# A fitted model's guesses for possibly hypothetical materials (not calculations)

In5Ni8Sc5 (114) surface in No. 119 | an ML model of the study of adsorption in HSE06+D4 (starting from r²SCAN's structures) | energy of adsorption of oxygen from D4-corrected HSE06 -2.3 eV